1. Be10O7N2 (P3m1, No. 156): ML-r²SCAN electronic permittivity by r2SCAN 3.28
2. CrTlGe2O7 (P21/c, No. 14), at 300 K: ML-r2SCAN+U isotopically pure lattice thermal conductivity 3.5 W/(m K)
3. V3Sr7N9 (P21/m, No. 11): ML-r²SCAN hole mass 4.3 m_e
4. MnCo3Si4 (R3): ML-r²SCAN predicted band gap 0.00 eV
5. ZrRh3 on GaP(110): ML-r2SCAN with HSE06 band edges (remark: this method failed a lab check) electron barrier 1.18 eV
6. NbCr2 on BP(001): ML-r²SCAN interface energy 1.12 J/m²
7. La3Si2N4 (Immm, No. 71): ML-r²SCAN phonon-limited resistivity at 300 K 50 μΩ cm
8. Pt3Ni on Al2O3, with 2 O/nm² at the interface: ML-r²SCAN (remark: a learned potential made the glass; this method failed a lab check) effective work function 5.63 eV
9. AlxGa1−xSb (x = 0.125)–In0.5625Ga0.4375As0.9375P0.0625 heterointerface on a (001) InP substrate: ML-HSE06 + SOC (remark: this method failed a lab check) electron barrier from the first layer into the second -0.87 eV
10. bilayer VLiP2Se6: ML-r2SCAN+rVV10 (remark: this method failed a lab check) work of separation 0.249 J/m²
11. LiScCr2O8 (I-4m2), P on Cr's site: ML-r2SCAN with HSE06 band edges (remark: further charges may be stable) transition level above valence band (+1/0) 0.66 eV
12. PbHfTa2O8 (C2/c): ML-HSE (remark: without LO-TO splitting) highest zone-center phonon frequency 898 cm-1
13. Pd(111) on TaC(001) (rock salt structure): ML-r2SCAN+rVV10 (remark: this method failed a lab check) work of separation 3.34 J/m²
14. TlYMo2O8 (I-4), (100) surface: ML-r²SCAN surface energy 0.44 J/m2
15. Mg2SrP2 (P-3m1, No. 164), P-on-Mg antisite (PMg), in the growth that favours it most: ML-r2SCAN+rVV10 with HSE06 band edges (remark: further charges may be stable) formation energy with Fermi level in mid gap 1.93 eV
16. fcc Au(110)/monoclinic Ir4Si5(001) interface: ML-r2SCAN+rVV10 (remark: this method failed a lab check) work of separation 2.73 J/m²